Machine-learning estimates, not calculations

Mn5Si3-type Ti₅Si₃(0001)/hexagonal Cr₂AlC(0001) junction by ML-r²SCAN+rVV10 => ideal work of separation (W_sep) 5.04 J/m2